Estimates for ideal, clean interfaces

{"formula": "Y2C(0001) on a HoRh(111) substrate", "xc": "surrogate r2SCAN+rVV10", "work of interfacial separation [J m-2]": 2.61}
{"formula": "I4/mmm NbPd3(101) on C2/c Pd5B2(100)", "xc": "surrogate r2SCAN+rVV10", "work of interfacial separation [J m-2]": 4.47}